# Learned estimates of DFT results for materials that may not exist (not calculations)

When amorphous Si13Sb5Te82 is calculated with ML-r²SCAN with HSE06's shift (remark: a learned potential made the glass; this method failed a lab check), the estimated Tauc gap is 0.70 eV.
When N on C's site in C18H14N2 [Pc] is calculated with ML-r²SCAN+rVV10 with HSE06 band edges (remark: further charges may be stable), the (1+/0) CTL above the VBM is 0.84 eV.
We ran ML-DFT (r2SCAN) on amorphous SiO2/HfO2 with an oxide layer of 50% Ba and 50% Tl, at 10.9×10¹⁴ cations/cm² (remark: a learned potential made the glass; this method failed a lab check; the HfO2 is largely crystalline) and found that its threshold voltage shift is -1.284 V.
We ran ML-DFT (r2SCAN) on SiTi on top of amorphous Al₂O₃ (remark: a learned potential made the glass; this method failed a lab check) and found that its eWF is 3.89 eV.
When Cu₄Au₄Ga intermetallic [P4/mbm] is calculated with ML-PBEsol + spin-orbit coupling, the resistivity ρ at 300 K is 8.6 μΩ cm.
We ran ML-DFT (r2SCAN) on amorphous Si70Ba30 oxynitride with 77% N (remark: a learned potential made the glass) and found that its total dielectric constant (electronic + ionic) is 11.3.
When amorphous As₀.₅₄Se₀.₄₆ is calculated with ML-r²SCAN+rVV10 (remark: a learned potential made the glass), the formation energy relative to the pure elements is 0.01 eV/atom.
When amorphous Ga39In31Mg30 oxide is calculated with ML-DFT (r2SCAN) (remark: a learned potential made the glass), the total dielectric constant (electronic + ionic) is 12.6.
We ran ML-DD-RSH-CAM on a vacancy on the potassium sublattice (V_K) in K₂TlAs (potassium thallium arsenide) [P2₁/m] (remark: further charges may be stable) and found that its (0/1-) CTL above the VBM is 0.18 eV.
When a SrSnO₃/BaSn₀.₅Hf₀.₅O₃ heterostructure, coherently strained to (001)-oriented Ba₀.₅Pb₀.₅Hf₀.₅Ti₀.₅O₃ is calculated with an ML model of a dielectric-dependent hybrid + spin-orbit coupling (remark: this method failed a lab check), the VBM of the first layer relative to the second layer is -0.11 eV.
We ran ML-DFT (r2SCAN) on GaAs₇P₈Ir₈ [I4̄m2] and found that its CBM effective mass is 0.59 m₀.
When monolayer MoSi2N4 on Al(100) is calculated with ML-r²SCAN+rVV10, the unrelaxed work of separation W_sep is 0.30 J/m².
We ran ML-DFT (r2SCAN) on the (111) surface of CuF₂ (copper(II) fluoride) [Pa3̄] and found that its IP is 7.38 eV.
We ran ML-r²SCAN+rVV10 on the interface between In (101) and PbO (001) (remark: this method failed a lab check) and found that its work of separation (WoS) is 0.37 J/m².
When the (101̄1) Ge₂S₃F surface [R3] is calculated with ML-r²SCAN+rVV10, the surface energy γ is 0.23 J/m².
We ran ML-DFT (r2SCAN) on Al alloyed with F (T = 850 K) and found that its grain boundary segregation free energy is -0.72 eV.